Machine-learning estimates, not calculations

When P4_2/mnm RuO2(110)/Fm-3m PtSn2(110) is calculated with estimated r2SCAN+rVV10, the work of separation is 1.62 J/m².
We ran estimated r2SCAN+rVV10 on P4/mmm MnPt(101)/C2/m TaTe2(20-1) and found that its work of separation is 1.2 J/m².
When an Os(0001) coating on baddeleyite-type HfO2(111) is calculated with estimated r2SCAN+rVV10 (remark: this method failed a lab check: a work of adhesion's change between two substrates), the work of separation is 1.54 J/m².
When I4/mcm Fe2B(101)/P6_3/mmc Ti2GaN(0001) is calculated with estimated r2SCAN+rVV10, the work of separation is 5.24 J/m².
When R-3m AgScO2(01-12)/I4/mmm Ba2SnO4(001) is calculated with estimated r2SCAN+rVV10, the work of separation is 0.7 J/m².
We ran estimated r2SCAN+rVV10 on Pm-3m SrTiO3(100)/P-43m Cu3VSe4(100) and found that its work of separation is 1.01 J/m².
When I41md NbP(001) on R-3m NaHF2(11-20) is calculated with estimated r2SCAN+rVV10 (remark: this method failed a lab check: work of separation), the work of separation is 0.87 J/m².
When Fm-3m ZrB12(110)/Ia-3 Dy2O3(110) is calculated with estimated r2SCAN+rVV10 (remark: this method failed a lab check: work of separation), the work of separation is 2.74 J/m².
We ran estimated r2SCAN+rVV10 on a Ce(001) coating on Ta2O5(110) (remark: this method failed a lab check: a work of adhesion's change between two substrates) and found that its work of separation is 2.3 J/m².
We ran estimated r2SCAN+rVV10 on P-3m1 HfS2(0001)/Fm-3m Rb2TeCl6(111) and found that its work of separation is 0.23 J/m².
We ran estimated r2SCAN+rVV10 on P-4m2 InGaAs2(001) [zincblende (100)] on P4/nmm ThOTe(001) and found that its work of separation is 0.53 J/m².
We ran estimated r2SCAN+rVV10 on Fm-3m NbC(100)/R-3m CuInO2(01-12) (remark: this method failed a lab check: work of separation) and found that its work of separation is 1.84 J/m².
When I4/m Nb4N5(001)/Pm-3m MgAg(100) is calculated with estimated r2SCAN+rVV10, the work of separation is 1.8 J/m².
We ran estimated r2SCAN+rVV10 on Im-3m Cr(100)/P-6m2 WC(10-11) and found that its work of separation is 4.51 J/m².
We ran estimated r2SCAN+rVV10 on I4/mmm VNi3(112)/Fm-3m Al(111) and found that its work of separation is 3.99 J/m².
When Pm-3m NdHg(100)/Fm-3m Co2MnSi(211) is calculated with estimated r2SCAN+rVV10, the work of separation is 3.16 J/m².